Machine-learning estimates, not calculations

CuAl2 (110)/WS2 (0001) stack; ML-estimated r²SCAN+rVV10 (remark: this method failed a lab check: work of separation); ideal work of separation: 0.5 J m-2
InBi (001)/ScAlO3 (100) stack; ML-estimated r²SCAN+rVV10 (remark: this method failed a lab check: work of separation); ideal work of separation: 0.45 J m-2